Sr2AuGe3 (space group P6/mmm), (0001) surface by ML-DFT (r2SCAN) => work function φ 1.95 eV
Au₂S₃ (space group No. 43), interstitial Cu atom by ML-r2SCAN with HSE06 band edges (remark: further charges may be stable) => trap level E_t − E_v (0/+1) 1.46 eV
Ba₂YV₂F₁₁ (space group No. 145) by ML-r2SCAN+U => CBM effective mass 0.64 m_e
WMnRuAl (space group F-43m) by ML-DFT (r2SCAN) => shear modulus μ 149 GPa